Calculated results with some random noise added

Compound  Symmetry  Case  Functional  Remark  Result
hafnon, HfSiO4  -  nearest-neighbour pair of substitutional Ti on the Hf site and La at a site normally held by Hf  approximate HSE06  -  binding energy associated with La_Hf(-1) + Ti_Hf(0) → La_Hf–Ti_Hf(-1) -0.11 eV
monoclinic HfO2  P21/c  Al on Hf's site next to Sr on Hf's site  approximate HSE06  the host may rearrange around Al_Hf–Sr_Hf(0); the host may rearrange around Sr_Hf(0)  binding energy (positive if they attract) (between neutral defects) 1.84 eV
alpha-quartz SiO2  P3221  1NN complex of a single H interstitial with H at an interstitial site  approximate HSE06  -  fixed-charge binding energy for H_i(-1) + H_i(+1) → H_i–H_i(0) 3.9 eV
wurtzite AlN  -  nearest-neighbour configuration of Y substituting for Al and Si substituting for Al  approximate HSE06  -  binding energy for Si_Al(+1) + Y_Al(0) + e⁻ → Si_Al–Y_Al(0) 0.33 eV